Surrogate-model predictions

## hexagonal CaAgAs(101̄0) with a tetragonal Nb₄N₅(100) overlayer
ML-r2SCAN+rVV10 results
remark: this method failed a lab check: work of separation
ideal work of separation: 2.18 J/m²

## C2/m NbTe2(20-1) on Fm-3m Pt(111)
ML-r2SCAN+rVV10 results
ideal work of separation: 1.64 J/m²

## cubic lithium antimonide (110) with a cubic YIr₂(110) overlayer
ML-r2SCAN+rVV10 results
remark: this method failed a lab check: work of separation
ideal work of separation: 2.31 J/m²

## Zn(0001) on CeO2(110) (fluorite structure)
ML-r2SCAN+rVV10 results
remark: this method failed a lab check: a work of adhesion's change between two substrates
ideal work of separation: 1.31 J/m²

## L21 Co₂MnSn(100) with a hexagonal ruthenium(0001) overlayer
ML-r2SCAN+rVV10 results
ideal work of separation: 4.66 J/m²

## trigonal silica(101̄0) with an orthorhombic ruthenium diboride (100) overlayer
ML-r2SCAN+rVV10 results
remark: this method failed a lab check: work of separation
ideal work of separation: 2.55 J/m²

## cubic TmMg(100) with a rhombohedral LaCuO₃(011̄2) overlayer
ML-r2SCAN+rVV10 results
ideal work of separation: 7.89 J/m²

## F-43m CdTe(100) on Pa-3 MgSe2(100)
ML-r2SCAN+rVV10 results
ideal work of separation: 0.54 J/m²